Estimates, from a fitted model

For each compound: ML-estimated band gap [eV]; ML-estimated Debye temperature θ_D [K]
BaPd(BrO3)4 = 2.3, 210
Cs6TiHg9O14 = 2.7, 147
Ti0.95Zr0.05O2 = 3.2, 705
Cs3P7Ca2O21 = 7.6, 359
Cs0.06K1.94PdC2 = 2.6, 231
FePSe = 0.29, 583
Co(SiSb)3 = 0.67, 357
Ir0.67S1.96Te0.04 = 1.5, 358